Surrogate-model predictions

Q: What does estimated r²SCAN+rVV10 give for terbium arsenide (100) deposited on vanadium diboride (10-12)?
A: The work of separation is 2.52 J/m².